Sr6P3N (space group No. 20) | ML-r²SCAN | electronic contribution to the polarizability: 46 Å³ per formula unit
MgTiN2 (space group R-3m) | ML-r²SCAN | electronic contribution to the polarizability: 7 Å³ per formula unit
Hf3WN6 (space group Cmc21) | ML-r²SCAN | electronic contribution to the polarizability: 21 Å³ per formula unit
Sc2Mo3O12 (space group No. 6) | ML-r²SCAN | electronic contribution to the polarizability: 31 Å³ per formula unit
CsC2AsH6S2 (space group No. 15) | ML-r²SCAN | electronic contribution to the polarizability: 19 Å³ per formula unit
SrScO2F (space group No. 8) | ML-HSE | electronic contribution to the polarizability: 7 Å³ per formula unit
Y4SiO12 (space group P1) | ML-HSE | electronic contribution to the polarizability: 21 Å³ per formula unit
YRhO3 (space group No. 62) | ML-HSE | electronic contribution to the polarizability: 9 Å³ per formula unit
Ni3Nb4O12F2 (space group No. 166) | ML-HSE | electronic contribution to the polarizability: 34 Å³ per formula unit
Rh2P2S6 (space group C2/m) | ML-HSE | electronic contribution to the polarizability: 17 Å³ per formula unit
Y2W3O12 (space group No. 32) | ML-r²SCAN | electronic contribution to the polarizability: 29 Å³ per formula unit
SrBaMo2O8 (space group No. 119) | ML-r²SCAN | electronic contribution to the polarizability: 20 Å³ per formula unit
NH5B9Br5Rb (space group No. 129) | ML-r2SCAN and r2SCAN+rVV10 | electronic contribution to the polarizability: 36 Å³ per formula unit
Zn2MgSi2O7 (space group P-421m) | ML-r²SCAN | electronic contribution to the polarizability: 13 Å³ per formula unit
ScCoF6 (space group No. 148) | ML-r²SCAN | electronic contribution to the polarizability: 9 Å³ per formula unit
Ba3Ta6Sn4O26 (space group Cc) | ML-HSE | electronic contribution to the polarizability: 55 Å³ per formula unit